Approximate values from a learned model for real and hypothetical materials (not calculations)

- amorphous SiO2/HfO2 with an oxide layer of Ge: ML-DFT (r2SCAN) (remark: a learned potential made the glass; this method failed a lab check; the HfO2 is largely crystalline) ΔVth -0.060 V
- trigonal TcRbNaF₆ [P3̄1c]: ML-DFT (r2SCAN) effective mass of holes 48 m_0
- trigonal Al₆Be₈Ca₃Si₂N₁₆ [P3̄m1]: ML-r2SCAN, without spin-orbit coupling me* 0.64 m_0
- Ga₂AsP(001)–Ca interface: ML-DFT (r2SCAN) interfacial energy -3.09 J m-2
- triclinic Tm₄Ge₂O₇S₃ [P1]: ML-hybrid DFT (HSE06) formation energy per atom -2.66 eV/atom
- orthorhombic KAs(001)/SiC(100) [F4̄3m] heterostructure: ML-r2SCAN+rVV10 with HSE06 band edges valence band offset of KAs with respect to SiC 1.05 eV
- tetragonal Nb₃Si₄Se [I4̄m2], (001) facet: ML-DFT (r2SCAN) workfunction 5.00 eV
- amorphous Si₀.₅₆Te₀.₂₁Ge₀.₁₅Ga₀.₀₈: an ML model of a learned potential mass density ρm 4.19 g/cm³